Learned estimates of DFT results for possibly hypothetical materials (not calculations)

Q: What does ML-r2SCAN+rVV10 give for a (10-10)-oriented trigonal Bi7Ca8 surface (space group P-3m1)?
A: The E_vac − EF is 3.65 eV.

Task: estimate the ML-r2SCAN meta-GGA result for a (112)-oriented triclinic Co2Ir13 surface (space group P-1).
Answer: E_vac − EF 5.43 eV

Q: What does ML-r2SCAN meta-GGA give for the (0001) surface of Pd2Mo4CoGe (space group R-3m)?
A: The E_vac − EF is 4.77 eV.

Q: What does ML-r2SCAN meta-GGA give for a (110)-oriented cubic Al39BaSr2 surface (space group Fm-3c)?
A: The E_vac − EF is 3.83 eV.

Q: What does ML-r2SCAN+rVV10 give for a (001)-oriented orthorhombic CNbSc surface (space group Pmmn)?
A: The E_vac − EF is 2.95 eV.

Q: What does ML-r2SCAN meta-GGA give for a (10-14)-oriented rhombohedral H8HfSc3 surface (space group R-3m)?
A: The E_vac − EF is 3.07 eV.

Task: estimate the ML-r2SCAN meta-GGA result for the (010) surface of ScZrAg6 (space group C2/m).
Answer: E_vac − EF 4.16 eV

Task: estimate the ML-r2SCAN meta-GGA result for a (310)-oriented monoclinic Ca2GaSn surface (space group P2_1/m).
Answer: E_vac − EF 3.48 eV

Task: estimate the ML-r2SCAN meta-GGA result for the (110) surface of Zn4Sb (space group Cmmm).
Answer: E_vac − EF 4.26 eV

Q: What does ML-r2SCAN meta-GGA give for a (01-18)-oriented rhombohedral C2MgN4Ti surface (space group R-3m)?
A: The E_vac − EF is 3.83 eV.

Q: What does ML-r2SCAN meta-GGA give for a (011)-oriented orthorhombic Ca2CuSr3 surface (space group Immm)?
A: The E_vac − EF is 2.63 eV.

Q: What does ML-r2SCAN meta-GGA give for the (131) surface of SnGe2 (space group Fddd)?
A: The E_vac − EF is 4.46 eV.

Task: estimate the ML-r2SCAN meta-GGA result for a (102)-oriented tetragonal CIrLa2Zn surface (space group P4/mmm).
Answer: E_vac − EF 2.73 eV

Q: What does ML-r2SCAN meta-GGA give for a (001)-oriented orthorhombic Al6CoRu5 surface (space group Immm)?
A: The E_vac − EF is 4.68 eV.

Q: What does ML-r2SCAN meta-GGA give for a (105)-oriented tetragonal MgN4Ta2Ti surface (space group P4/mmm)?
A: The E_vac − EF is 2.82 eV.

Task: estimate the ML-r2SCAN meta-GGA result for the (100) surface of YHfSc2 (space group P4/mmm).
Answer: E_vac − EF 3.08 eV